Rough figures, taken from calculations and perturbed at random

At the approximate HSE level, the complex formed by a substitutional Ga impurity and a substitutional P impurity in diamond-cubic germanium [Fd-3m] shows a binding energy ((Ga$_{\mathrm{Ge}}$-P$_{\mathrm{Ge}}$)$^{×}$ from Ga$_{\mathrm{Ge}}$′ + P$_{\mathrm{Ge}}^{•}$, energy released on pairing) of 0.53 eV.

According to approximate HSE, the complex formed by Sr on the Hf site and H at an interstitial site in HfO$_2$ (hafnia) [Pca2$_1$] (remark: the host may rearrange around Sr_Hf–H_i(+2); the host may rearrange around Sr_Hf(+2)) has a binding energy (Fermi level at the host's own trapped hole's level, energy released on pairing) of -0.22 eV.

According to approximate HSE, the complex formed by C on the O site and Li on the Ga site in beta-gallium(III) oxide (remark: C_O–Li_Ga(-2) has rearranged away from the named sites) has a binding energy ((C$_{\mathrm{O}}$-Li$_{\mathrm{Ga}}$)′′ from C$_{\mathrm{O}}^{×}$ + Li$_{\mathrm{Ga}}$′′, energy released on pairing) of -0.43 eV.

According to approximate HSE, the complex formed by O on the As site and Te on the As site in zinc blende gallium(III) arsenide [F-43m] (remark: the host may rearrange around O_As–Te_As(0); the host may rearrange around O_As(-1)) has a binding energy (Fermi level at the conduction band minimum, energy released on pairing) of 0.36 eV.

At the approximate HSE level, F on O's site next to a vacancy of Si in alpha-quartz SiO2 [P3221] (remark: the host may rearrange around v_Si(-2)) shows a binding energy ((F$_{\mathrm{O}}$-V$_{\mathrm{Si}}$)′ from F$_{\mathrm{O}}^{•}$ + V$_{\mathrm{Si}}$′′, energy released on pairing) of 5.3 eV.

At the approximate HSE level, the complex formed by a Zn vacancy and H at an interstitial site in InGaZnO$_4$ (IGZO) [P2/m] (ordered alloy phase) (remark: the host may rearrange around v_Zn–H_i(+2); a lower state of v_Zn–H_i(+2) may be missing; the host may rearrange around v_Zn(+1); a lower state of v_Zn(+1) may be missing) shows a binding energy ((V$_{\mathrm{Zn}}$-H$_{\mathrm{i}}$)$^{••}$ from V$_{\mathrm{Zn}}^{•}$ + H$_{\mathrm{i}}^{•}$, energy released on pairing) of 0.27 eV.

According to approximate HSE, the complex formed by B on the Ge site and Sb on the Si site in zinc blende Si$_{0.5}$Ge$_{0.5}$ [F-43m] (ordered alloy phase) has a binding energy ((B$_{\mathrm{Ge}}$-Sb$_{\mathrm{Si}}$)$^{×}$ from B$_{\mathrm{Ge}}$′ + Sb$_{\mathrm{Si}}^{•}$, energy released on pairing) of 0.39 eV.

According to approximate HSE, the complex formed by Be on the Si site and P on the C site in 4H-silicon carbide [P6$_3$mc] has a binding energy (neutral pair from neutral constituents, energy released on pairing) of 3.88 eV.

At the approximate HSE level, the complex formed by Zn on the In site and H at an interstitial site in bixbyite indium(III) oxide [Ia-3] shows a binding energy (neutral pair from neutral constituents, energy released on pairing) of 2.05 eV.

According to approximate HSE, the complex formed by N on the O site and Si on the Zr site in m-zirconium dioxide (remark: the host may rearrange around N_O(+3)) has a binding energy ((N$_{\mathrm{O}}$-Si$_{\mathrm{Zr}}$)$^{•••}$ from N$_{\mathrm{O}}^{•••}$ + Si$_{\mathrm{Zr}}^{×}$, energy released on pairing) of 2.66 eV.